# Neural-network predictions for known or invented materials (not calculations)

Q: What does ML-r²SCAN give for Pt4Hg3Ga4Al3O23 (space group Cm, no. 8) (temperature: 300)?
A: The average lattice thermal conductivity κL at 300 K without isotope scattering (Boltzmann transport equation, r2SCAN) is 6 W/mK.

Q: What does an ML model of a dielectric-dependent hybrid with spin–orbit coupling give for the interface of KTaO3 with BiSc0.25In0.75O3, pseudomorphic on BiSc0.25In0.75O3(001) (remark: this method failed a lab check)?
A: The valence-band edge of KTaO3 above that of BiSc0.25In0.75O3 is -0.6 eV.

Q: What does ML-r2SCAN+D3 give for amorphous Sb34As22S44 (remark: a learned potential made the glass)?
A: The formation energy is -0.1 eV/atom.

Task: estimate the ML-r²SCAN result for a (110)-oriented surface of FeMn4 (space group P213, no. 198).
Answer: electron work function 4.1 eV